Every entry in this file is a machine-learned estimate of what the listed functional would return, not a calculated or measured result. Some random noise has been added.

In the ML-HSE06 description of a cluster of two Mg substituted next to a vacancy in germanium after capturing interstitial Co, the capture energy (drop in energy on adding one neutral interstitial to the neutral cluster) is 2.27 eV.
Question: For the amorphous Tm0.9Zn0.1O1.45/Ge(001) heterointerface hosting interstitial Al (remark: an idealized interface; a learned potential made the glass), what is the segregation energy (final minus initial energy as the dopant leaves the semiconductor interior for the best interface site) in ML-r2SCAN? Answer: -8.41 eV.
Estimated defect-pair binding energy (all species neutral, positive for attraction) for the F_i defect as a nearest neighbour of a substitutional Cr atom in silicon (ML-HSE06): about 0.99 eV.
[ML-r2SCAN] The best-site segregation energy (interface minus semiconductor interior) for substitutional As on the Si site placed at the amorphous Ti0.8B0.2O1.63N0.18-on-SiGe(001) interface (remark: an idealized interface; a learned potential made the glass) is -0.2 eV.
For an interstitial N atom with interstitial Mn as its nearest neighbour in SiGe, ML-HSE06 gives the pair binding energy (neutral charge states, negative if unbound) as 1.8 eV.
The ML-HSE06 result for the pair binding energy (energy of the isolated neutral defects minus that of the neutral pair) of one Co atom in place of a host Cu atom adjacent to one N atom in place of a host O atom in cuprite Cu2O is about 1.6 eV.
For a complex of Ba substituting for Ti and the Ti vacancy at nearest-neighbour separation in TiO2 (P42/mnm), we find the ML-HSE06 neutral-pair binding energy to be about 2.91 eV.
For a system consisting of the nearest-neighbour configuration of a substitutional O atom and Be at a site normally held by Si in silicon, the ML-HSE06 binding energy (cost of moving the two defects far apart, all species neutral) is 2.1 eV.
The short answer is that the ML-r2SCAN+rVV10 relaxed work of separation (impurity left on the energetically preferred surface) for the Pd(001)-on-W-ended CuAl2-type W2B(001) interface carrying an amount of S equivalent to 1/3 ML (remark: this method has passed no lab check, and failed one on pairs that react) is 2.8 J/m2.
The predicted attachment energy (one extra neutral interstitial joining a neutral cluster, positive if bound) for Mn at an interstitial site added to a single Si4V defect in Ge, using ML-HSE06, is 4.21 eV.
Here the impurity-modified work of separation for W(110) bonded to B-ended Mo2B(001) (CuAl2 structure) with C at 1/3 monolayer coverage in between (remark: this method has passed no lab check, and failed one on pairs that react) is given by ML-r2SCAN+rVV10 as 4.9 J/m².
The ML-r2SCAN functional places the interface segregation energy (referenced to the dopant inside the semiconductor, negative if the best interface site attracts it) for the V5Si3/Ge(001) heterointerface hosting substitutional S on the Ge site (remark: an idealized interface) at -3.13 eV.
The ML-HSE06 functional places the cumulative binding energy for the GaZn2V complex in silicon (remark: all defects neutral) at 4.9 eV.
For the O interstitial placed at the Rh-on-Ge(001) interface (remark: an idealized interface), the ML-r2SCAN minimum segregation energy (interface minus semiconductor interior, at the most favourable site) is about -1.3 eV.
